Calculated results with some random noise added

formula	space group	case	method	remark	result
alpha-quartz SiO2	No. 154	complex formed by arsenic replacing silicon and an interstitial hydrogen atom	approximate hybrid DFT (HSE06)	-	(0/2-) transition level below the conduction band 0.82 eV
zincite (ZnO)	-	complex formed by nitrogen replacing oxygen and sulfur replacing oxygen	approximate hybrid DFT (HSE06)	N_O–S_O can rearrange into a lower defect	(0/-) acceptor level below the conduction band 1.5 eV
monoclinic HfO2	-	complex formed by scandium replacing hafnium and titanium replacing hafnium	approximate hybrid DFT (HSE06)	the host may rearrange around Sc_Hf–Ti_Hf(+1)	(2+/+) double donor level below the conduction band 5 eV
Si2N2O	Cmc21	F on O's site next to interstitial H	approximate hybrid DFT (HSE06)	the host may rearrange around F_O–H_i(0)	(0/2-) transition level below the conduction band 1.21 eV